Machine-learning estimates, not calculations

According to ML-estimated HSE06, the Na_Ga-N_i pair in wurtzite GaN (P63mc) (remark: shallow levels aren't counted) has a thermodynamic charge transition level (0/-1) from the valence band of 1.48 eV.
At the ML-estimated HSE06 level, substitutional Al on the Hf sublattice next to Te at an O site in polar orthorhombic HfO2 (Pca21) (remark: shallow levels aren't counted) shows a transition level for +7/+5 relative to the VBM of 0.73 eV.
According to ML-predicted HSE06, the I_S-Ta_Zn complex in zinc-blende ZnS has a binding energy (positive if they attract) (between neutral defects) of 1.27 eV.
According to estimated r2SCAN, interstitial Pt atoms in charge state +1 in fluorite CaF2 has a hopping barrier for long-range diffusion of 1.73 eV.
At the ML-r2SCAN level, Ni in interstitial configuration, q = +2 in GaAs (zinc-blende) shows a migration barrier of 0.59 eV.
At the estimated HSE06 level, a complex of C at a Zn site and Zn replacing a Te atom in ZnTe (F-43m) shows an energy released by the reaction C_Zn(0) + Zn_Te(+1) → C_Zn–Zn_Te(+1) of 1.45 eV.
According to ML-estimated HSE06, a complex of sulfur replacing a germanium atom and an extra, interstitial nickel atom in zinc-blende SiGe (an ordered alloy) has an energy gain upon S_Ge(0) + Ni_i(0) → S_Ge–Ni_i(0) of 0.56 eV.
At the ML-estimated HSE06 level, a single As atom replacing Zr paired with Zn at a site normally held by Hf at nearest-neighbour distance in Hf0.5Zr0.5O2 in hafnia's polar orthorhombic form, with Hf and Zr in alternate (001) planes shows a charge-conserving binding energy for As_Zr(+1) + Zn_Hf(0) → As_Zr–Zn_Hf(+1) of 0.65 eV.
According to estimated HSE06, the Pt_Ge-Cu_i complex in diamond-cubic Ge has a binding energy (positive if they attract) (Pt_Ge(-1) + Cu_i(+1) → Pt_Ge–Cu_i(0)) of 0.63 eV.
According to estimated HSE, vanadium migration by the interstitial mechanism in HfSiO4 (I41/amd) (zircon-type, charge +5) has a migration barrier of 1.12 eV.
At the ML-predicted HSE06 level, Ag on the In site paired with Sn on the In site in bixbyite In2O3 (Ia-3) shows a binding energy of the pair in charge state -1 of 0.82 eV.
At the ML-predicted HSE06 level, the Nb_Si-Sn_Si complex in α-quartz SiO2 shows a binding energy (positive if they attract) (Fermi level at the valence band's top) of 0.05 eV.
According to ML-HSE06, a nitrogen vacancy beside sulfur at a nitrogen site in β-Si3N4 has a binding energy in the neutral charge state of 3.32 eV.
At the ML-estimated r2SCAN level, interstitially diffusing Ni carrying total charge +1 in C (Fd-3m) (diamond-cubic) shows a long-range migration barrier of 0.43 eV.
At the ML-predicted HSE06 level, Ga replacing an O atom paired with Si substituting for Sn in rutile SnO2 shows a binding energy of the complex formed via Ga_O(+5) + Si_Sn(0) → Ga_O–Si_Sn(+5) of 1.81 eV.
According to estimated HSE06, a missing S atom next to a Mn interstitial in bulk 2H-MoS2 (remark: shallow levels aren't counted) has a +1/0 level, VBM-referenced of 0.71 eV.